Calculated results with some random noise added

crystal  space group  case  theory  remark  result
zinc blende Si0.5Ge0.5  -  As–P defect pair (As_Si–P_Si), compositionally ordered alloy  approximate HSE06  As_Si–P_Si(+1) can rearrange into a lower defect; As_Si–P_Si can rearrange into a lower defect  (+2/+1) double donor level above the valence band 0.53 eV
hafnon (hafnium silicate)  -  B–N defect pair (B_Si–N_O)  approximate HSE06  -  (−1/−2) double acceptor level above the valence band 3.46 eV
sapphire (alumina)  -  C–La defect pair (C_O–La_Al)  approximate HSE06  C_O–La_Al(+4) may not be converged; the host may rearrange around C_O–La_Al(+2); the host may rearrange around C_O–La_Al(+4)  (+4/+2) transition level above the valence band 1.68 eV
4H-silicon carbide  P63mc  Cl–N defect pair (Cl_C–N_C)  approximate HSE06  Cl_C–N_C(+4) may not be converged  (+4/+3) transition level above the valence band 1.66 eV